A fitted model's guesses for real and hypothetical materials (not calculations)

crystal & symmetry & system & method & remark & result \\
\hline
Pb₂WO₅ & C2/c & - & ML-HSE & - & ε_∞ 4.4 \\
NaAgSn₂F₁₀·2H₂O & C2/m & - & ML-HSE & - & ε_∞ 2.1 \\
Bi2Se2S & Pnma & Mg on Bi's site, in the growth that favours it most & ML-r2SCAN+rVV10 with HSE06 band edges & further charges may be stable & defect formation energy E^f for a mid-gap Fermi level 0.9 eV \\
Sr2Rb2BiP & Pmmn & (111) surface & ML-r2SCAN+rVV10 & - & ionization potential (IP) 2.2 eV \\